Properties predicted by machine learning for possibly hypothetical materials (not simulated directly)

| formula | symmetry | theory | valence-band hole effective mass [m₀] |
|---|---|---|---|
| triclinic Dy2PdGeO6 | P-1 | ML-r²SCAN | 4 |
| cubic NaIn3F6 | Fm-3m | ML-r²SCAN | 4 |
| monoclinic Cs10Li2Tl2AgBr17 | Cc | ML-r²SCAN+U+rVV10 | 8 |
| monoclinic KNaMnO2 | C2/m | ML-r²SCAN+U | 12 |
| monoclinic TlLaGeS4 | P21/m | ML-r²SCAN+rVV10 | 0.9 |
| rhombohedral Sr6ScGa(AlO3)6 | R-3 | ML-r²SCAN | 14 |
| Er2(TeO3)3 | P21/c | ML-r²SCAN+rVV10 | 4 |
| cubic aluminium molybdate | Ia-3d | ML-r²SCAN+U | 7 |